At the ML-r2SCAN with HSE06 band edges level, LaIr5 on 6H-SiC(0001) (remark: this method failed a lab check) shows an electron injection barrier of 1.1 eV.

According to ML-r2SCAN+rVV10, Pt (001)/Ru-ended RuSi (111) (remark: this method failed a lab check) has an interface separation energy of 4.3 J m⁻².

At the ML-r2SCAN level, K2Na3Y4Si4HO16 (#148) shows a bulk modulus B of 95 GPa.

According to ML-r2SCAN+rVV10, Cu (001)/rutile-type TiO2 (110) (remark: this method failed a lab check) has an interface separation energy of 1.4 J m⁻².